Surrogate-model predictions

We ran ML-predicted DFT-HSE06 on the carbon interstitial complexed with a calcium substitutional on aluminum in corundum (aluminium oxide) and found that its binding energy (positive if they attract) (Ca_Al(-1) + C_i(+1) → Ca_Al–C_i(0)) is 0.84 eV.
When a sulfur substitutional on oxygen complexed with a beryllium substitutional on hafnium in monoclinic hafnium dioxide is calculated with ML-predicted DFT-HSE06, the binding energy (positive if they attract) (Be_Hf(-2) + S_O(+4) → Be_Hf–S_O(+2)) is 5.31 eV.
We ran surrogate DFT-HSE06 on the manganese interstitial complexed with a carbon antisite on the silicon site in 4H-silicon carbide and found that its binding energy (positive if they attract) (C_Si(0) + Mn_i(0) → C_Si–Mn_i(0)) is 1.59 eV.
We ran surrogate DFT-HSE06 on As on N's site next to Y on Ga's site in wurtzite GaN (P63mc) (remark: shallow levels aren't counted) and found that its transition level above valence band (+2/+1) is 0.12 eV.
We ran ML-predicted DFT-HSE06 on a sulfur substitutional on nitrogen complexed with a lutetium substitutional on aluminum in w-aluminum nitride (remark: shallow levels aren't counted) and found that its transition level above valence band (+1/0) is 5 eV.